Al2GeO5 (#44), missing germanium atom, optimal growth conditions for forming the defect; ML-r²SCAN with HSE06 band edges (remark: further charges may be stable); defect formation energy at the valence band maximum (q = +1): 5.91 eV
AlCuLa2Se5 (#36), missing lanthanum atom, optimal growth conditions for forming the defect; ML-r²SCAN+rVV10 with HSE06 band edges (remark: further charges may be stable); defect formation energy at the valence band maximum (q = +1): 2.46 eV
Ca3GaN3 (P63/m), Si on Ga's site, in the growth that favours it most; ML-r²SCAN with HSE06 band edges (remark: further charges may be stable); defect formation energy at the valence band maximum (q = +1): -1.11 eV
Be4S3Se (#215), missing beryllium atom, optimal growth conditions for forming the defect; ML-r²SCAN+rVV10 with HSE06 band edges (remark: further charges may be stable); defect formation energy at the valence band maximum (q = +1): 2.59 eV
Dy3CuGeSe7 (P63), Bi on Ge's site, in the growth that favours it most; ML-r²SCAN with HSE06 band edges (remark: further charges may be stable); defect formation energy at the valence band maximum (q = +1): 0.99 eV
Sr2GaGeN (P21/m), Mn on Ge's site, in the growth that favours it most; ML-r²SCAN+rVV10 with HSE06 band edges (remark: further charges may be stable); defect formation energy at the valence band maximum (q = +1): 1.59 eV
AgK2Sb (#63), strontium substituting for silver, optimal growth conditions for forming the defect; ML-r²SCAN+rVV10 with HSE06 band edges (remark: further charges may be stable); defect formation energy at the valence band maximum (q = +1): 0.72 eV
BeMgSe2 (#122), magnesium antisite on the beryllium site, optimal growth conditions for forming the defect; ML-r²SCAN with HSE06 band edges (remark: further charges may be stable); defect formation energy at the valence band maximum (q = +1): 0.20 eV
MgP2 (#96), oxygen substituting for phosphorus, optimal growth conditions for forming the defect; ML-r²SCAN with HSE06 band edges (remark: further charges may be stable); defect formation energy at the valence band maximum (q = +1): 1.91 eV
BaZn(CO3)F2 (P63/m), S on F's site, in the growth that favours it most; ML-r²SCAN with HSE06 band edges (remark: further charges may be stable); defect formation energy at the valence band maximum (q = +1): 0.83 eV
SrSbO2Cl (Cmcm), Cl on O's site, in the growth that favours it most; ML-r²SCAN with HSE06 band edges (remark: further charges may be stable); defect formation energy at the valence band maximum (q = +1): 0.40 eV
VAg3Se4 (#215), strontium substituting for silver, optimal growth conditions for forming the defect; ML-r²SCAN with HSE06 band edges (remark: further charges may be stable); defect formation energy at the valence band maximum (q = +1): 1.15 eV
Sr3P14 (#14), oxygen substituting for phosphorus, optimal growth conditions for forming the defect; ML-r²SCAN with HSE06 band edges (remark: further charges may be stable); defect formation energy at the valence band maximum (q = +1): 0.82 eV
CaC2 (I4/mmm), N on C's site, in the growth that favours it most; ML-r²SCAN with HSE06 band edges (remark: further charges may be stable); defect formation energy at the valence band maximum (q = +1): -2.12 eV
NbYCa2O6 (#146), calcium antisite on the yttrium site, optimal growth conditions for forming the defect; ML-r²SCAN with HSE06 band edges (remark: further charges may be stable); defect formation energy at the valence band maximum (q = +1): 0.76 eV
KSbS2 (#2), missing potassium atom, optimal growth conditions for forming the defect; ML-r²SCAN+rVV10 with HSE06 band edges (remark: further charges may be stable); defect formation energy at the valence band maximum (q = +1): 0.52 eV
GaSb (#216), native gallium interstitial, optimal growth conditions for forming the defect; ML-r²SCAN+rVV10 with HSE06 band edges (remark: further charges may be stable); defect formation energy at the valence band maximum (q = +1): 1.25 eV
Ga3CuAs2Se2 (#115), hydrogen at an interstitial site, optimal growth conditions for forming the defect; ML-r²SCAN with HSE06 band edges (remark: further charges may be stable); defect formation energy at the valence band maximum (q = +1): 1.33 eV
WErO4Cl (#12), oxygen antisite on the chlorine site, optimal growth conditions for forming the defect; ML-r²SCAN with HSE06 band edges (remark: further charges may be stable); defect formation energy at the valence band maximum (q = +1): 0.88 eV
SrO (#206), chlorine substituting for oxygen, optimal growth conditions for forming the defect; ML-r²SCAN with HSE06 band edges (remark: further charges may be stable); defect formation energy at the valence band maximum (q = +1): -2.41 eV
HoBO3 (Pnma), Pt on B's site, in the growth that favours it most; ML-r²SCAN with HSE06 band edges (remark: further charges may be stable); defect formation energy at the valence band maximum (q = +1): -0.25 eV
Tl2HfO3 (P21/c), Cr on Hf's site, in the growth that favours it most; ML-r²SCAN+rVV10 with HSE06 band edges (remark: further charges may be stable); defect formation energy at the valence band maximum (q = +1): 0.56 eV
BaAgP3O9 (P212121), Cl on O's site, in the growth that favours it most; ML-r²SCAN with HSE06 band edges (remark: further charges may be stable); defect formation energy at the valence band maximum (q = +1): -0.08 eV
MgSnAs2 (I-42d), As on Sn's site, in the growth that favours it most; ML-r²SCAN with HSE06 band edges (remark: further charges may be stable); defect formation energy at the valence band maximum (q = +1): 0.39 eV